Within ML-r²SCAN, tetragonal Au5CuSn4 in P4/mmm is found to have an ε″ (interband, 1.25 eV) of 33.3.

Within ML-r²SCAN, rhombohedral Ru2Co7 in R-3m is found to have a d ln μ/d ln V of the magnetic moment μ of 0.93.